Properties predicted by machine learning for possibly hypothetical materials (not first-principles results)

With ML-r2SCAN, we obtain for hexagonal Fe9CdSc9As2P6 (#189) a volume-normalized absorption cross section of a small nanosphere in water (700–1350 nm) of 5.6 μm²/μm³.
With ML-r2SCAN, we obtain for monoclinic Au2SnTa9S18 (#4) a volume-normalized absorption cross section of a small nanosphere in water (700–1350 nm) of 3.1 μm²/μm³.